Estimates, from a fitted model

# ML-estimated energy gap [eV]; ML-estimated volume per atom [Å³]; ML-estimated melting point [K]; ML-estimated Debye temperature θ_D [K]; ML-estimated thermal conductivity [W/(m K)]
Sn0.85Sr0.15S, 1.27 24.9 1065 234 0.69
Cd<sub>7</sub>InS<sub>6</sub>Cl<sub>5</sub>, 2.77 23.6 1070 206 1.0
Rb<sub>3</sub>In<sub>3</sub>GeTe<sub>6</sub>Se, 1.41 36.3 889 140 0.39
Yb6SnS11, 1.66 22.4 1666 259 1.3
Na<sub>3</sub>Sn<sub>3</sub>RhF<sub>12</sub>, 3.39 15.24 718 261 0.9
Li<sub>0.92</sub>Zn<sub>0.05</sub>Ge<sub>1.95</sub>Ga<sub>0.08</sub>N<sub>3</sub>, 3.76 11.32 1600 629 17
La2S3O12, 7.42 13.88 1133 363 2.6
Ge0.1P0.9, 1.25 20.6 859 335 5.6